Calculated results with some random noise added

compound, space group, case, theory, remark, result
zinc-blende ZnS, -, "gold diffusing interstitially, q = +1", approximate DFT-HSE06, -, barrier to long-range migration in three dimensions 0.57 eV
hexagonal BN, -, "helium diffusing interstitially, q = 0", approximate DFT-r2SCAN, -, barrier to migration along the (0 0 1) plane 0.05 eV
Al2O3, C2/m, "He migration by the interstitial mechanism, θ-phase, charge 0", approximate DFT-r2SCAN, -, migration energy barrier along the [0 1 0] direction 1.02 eV
zinc-blende InP, -, "phosphorus-vacancy-assisted migration of phosphorus-site sulfur, q = 0", approximate DFT-HSE06, -, barrier to long-range migration in three dimensions 2.44 eV
YF3, Pnma, "Ta migration by the interstitial mechanism, orthorhombic, charge +5", approximate DFT-r2SCAN, "The lowest form's or the saddle's largest moves, in the smaller cell and then in HSE06, add up to over 0.8 Å, so HSE06's value is less sure", migration energy barrier along the [0 1 0] direction 1.4 eV
GaAs, F-43m, "Be migration by the interstitial mechanism, zinc-blende, charge +2", approximate DFT-r2SCAN, -, barrier to long-range migration in three dimensions 0.52 eV
rhombohedral LaAlO3, -, "carbon diffusing interstitially, q = +4", approximate DFT-r2SCAN, -, barrier to migration along the (0 0 1) plane 2.25 eV
SiO2, P3221, "Ga migration by the interstitial mechanism, α-quartz, charge +1", approximate DFT-HSE06, -, migration energy barrier along the [0 0 1] direction 0.03 eV
wurtzite BeO, -, "beryllium-vacancy-assisted migration of beryllium-site indium, q = -1", approximate DFT-r2SCAN, -, barrier to migration along the (0 0 1) plane 2.26 eV
bixbyite In2O3, -, "beryllium diffusing interstitially, q = +2", approximate DFT-HSE06, -, barrier to long-range migration in three dimensions 2.27 eV
garnet Y3Al5O12, -, "nitrogen diffusing interstitially, q = +3", approximate DFT-r2SCAN, -, barrier to long-range migration in three dimensions 0.79 eV
fluorite-type CaF2, -, "indium diffusing interstitially, q = +1", approximate DFT-r2SCAN, "r2SCAN's barrier changed by -0.34 eV from the smaller supercell to the larger, so it may not be converged in the cell's size", barrier to long-range migration in three dimensions 1.92 eV